{"compound": "tetragonal ordered AlAs₀.₅P₀.₅", "space_group": "P4̄m2", "method": "ML-r²SCAN+rVV10", "effective mass of holes in the c direction [m0]": 0.64}
{"compound": "triclinic C₇H₈N₂O₃S", "space_group": "P1̄", "method": "ML-DFT (r2SCAN)", "Debye temp. (from avg. phonon frequency) [K]": 2082}
{"compound": "NaInBrCl4", "space_group": "C2/m", "method": "ML-r²SCAN+U shifted to the HSE06 gap", "Abbe coefficient": 20.6}
{"compound": "tetragonal Ba₂Ga₄Al₃Sn", "space_group": "P4̄m2", "method": "ML-DFT (r2SCAN)", "density of states at the Fermi level with spin-orbit coupling [per eV per atom]": 0.239}
{"compound": "cubic RhPtTiAl", "space_group": "F4̄3m", "method": "ML-DFT (r2SCAN)", "reflectance dip wavelength [nm]": 600}
{"compound": "monoclinic Na₃Ca₂MoO₆", "space_group": "C2/m", "system": "at T = 300 K", "method": "ML-r²SCAN+U", "phonon thermal conductivity parallel to c [W/m-K]": 4.8}
{"compound": "monoclinic Ti₂Ru₂Ag₂N", "space_group": "C2/m", "method": "ML-DFT (r2SCAN)", "interband ε_2 at 2 eV": 26.4}
{"compound": "orthorhombic ScMoO₄", "space_group": "Cmmm", "system": "at T = 300 K", "method": "ML-r²SCAN+U", "frequency at which the normalised accumulated lattice thermal conductivity reaches 90% [cm⁻¹]": 279}
{"compound": "Ti2Ni-type Mg₂Pd", "method": "ML-DFT (r2SCAN)", "volume-normalized absorption cross section of a small nanosphere in water (400–700 nm) [μm²/μm³]": 22.5}
{"compound": "tetragonal LaAu₂ZnSi", "space_group": "P4/nmm", "method": "ML-DFT (r2SCAN)", "remark": "probably metallic, and in good metals electrons carry most of the heat", "minimal lattice thermal conductivity (k_min) [W/m-K]": 0.598}
{"compound": "orthorhombic BaAgAu₂Zn₂", "space_group": "Pmmm", "method": "ML-DFT (r2SCAN)", "E-modulus [GPa]": 60}
{"compound": "cubic Y₄RhRu", "space_group": "F4̄3m", "method": "ML-DFT (r2SCAN)", "E-modulus [GPa]": 69}
{"compound": "HfZn11Al", "space_group": "C2/m", "method": "ML-DFT (r2SCAN)", "electronic density of states at the Fermi level N(E_F) [per eV per atom]": 0.213}
{"compound": "rhombohedral SrAs₂S₄", "space_group": "R3̄", "method": "ML-r²SCAN+rVV10", "m_e* along c [m0]": 2.67}
{"compound": "orthorhombic Cu₂YAl₃", "space_group": "Imma", "method": "ML-DFT (r2SCAN)", "transport spin polarization P_t [%]": 7}
{"compound": "Pd2SnTe", "space_group": "P-6m2", "method": "ML-DFT (r2SCAN)", "estimated band gap with SOC [eV]": 0.00}